Surrogate-model predictions

Crystal & Functional & Remark & Interface separation energy [J/m^2] \\
\hline
Os(10-11) (P6_3/mmc)/Na3As(10-10) (P6_3/mmc) stack & ML-predicted r2SCAN+rVV10 & this method failed a lab check: work of separation & 1.63 \\